Properties predicted by machine learning for materials that may not exist (not simulated directly)

With ML-r2SCAN meta-GGA, we obtain for the (001) facet of tetragonal lead tungstate (PbWO4) (I41/a) an ionization energy of 7.30 eV.

With ML-r2SCAN meta-GGA, we obtain for monoclinic GeSn2S6(11-1) surface (C2/c) an ionization energy of 6.26 eV.

Calculations on rhombohedral Sr4ZrO6(11-20) surface (R-3c) with ML-r2SCAN meta-GGA yield an ionization energy of 4.11 eV.

With ML-r2SCAN meta-GGA, we obtain for the (010) surface of ScInSiO4 (Pnma) an ionization energy of 5.22 eV.

With ML-r2SCAN+rVV10, we obtain for the (001) surface of C10H7BF2 (P21/c) an ionization energy of 5.79 eV.

With ML-r2SCAN+rVV10, we obtain for tetragonal Cu2InVS4(301) surface (I4/m) an ionization energy of 5.12 eV.

Calculations on triclinic NaTmMo2Se8(100) surface (P1) with ML-r2SCAN meta-GGA (remark: 4f levels left out) yield an ionization energy of 5.56 eV.

With ML-r2SCAN meta-GGA, we obtain for orthorhombic LiZn2GaO4(010) surface (Pmn21) an ionization energy of 6.35 eV.

Calculations on rhombohedral Ba4ZrO6(0001) surface (R-3c) with ML-r2SCAN meta-GGA yield an ionization energy of 3.22 eV.

Calculations on tetragonal SrCuSi2O6(001) surface (I4/mmm) with ML-r2SCAN meta-GGA yield an ionization energy of 3.76 eV.

Calculations on the (001) surface of Ca2Mg7CdSe3S3O4 (P21/c) with ML-r2SCAN meta-GGA yield an ionization energy of 5.48 eV.

Calculations on the (11-20) surface of LaMgCuP2 (P3m1) with ML-r2SCAN+rVV10 yield an ionization energy of 3.97 eV.

With ML-r2SCAN meta-GGA, we obtain for the (10-1) surface of BaWO3F2 (P21/c) an ionization energy of 7.37 eV.

With ML-r2SCAN+rVV10, we obtain for triclinic C10H5Cl2NO2(10-1) surface (P-1) an ionization energy of 5.65 eV.

Calculations on rhombohedral Ba2SrSb2O8(10-11) surface (R-3m) with ML-r2SCAN meta-GGA yield an ionization energy of 4.98 eV.

With ML-r2SCAN+U+rVV10, we obtain for rhombohedral RbNi4O8(0001) surface (R-3m) an ionization energy of 2.92 eV.